# Neural-network predictions (not calculations)

| Crystal | Symmetry | Method | Average sound velocity [km/s] |
|---|---|---|---|
| Na6Al7In3Te2Se16 | I-42m | ML-DFT-r2SCAN | 2.00 |
| rhombohedral Pd₂LaSb | #166 | ML-DFT-r2SCAN | 1.98 |
| tetragonal Zn₂PtMgGe | #107 | ML-DFT-r2SCAN | 1.89 |
| monoclinic RuOsCuFeNb₂ | #6 | ML-DFT-r2SCAN | 3.00 |
| orthorhombic PdInHo₄C₂ | #25 | ML-DFT-r2SCAN | 2.50 |
| Ga4P3 | P6/mmm | ML-DFT-r2SCAN | 3.44 |
| triclinic Co₄GaAlK₄Te₄S₄ | #2 | ML-r2SCAN+rVV10 | 2.22 |
| hexagonal Hg₈Co₃Cu₂ | #176 | ML-r2SCAN+U | 1.40 |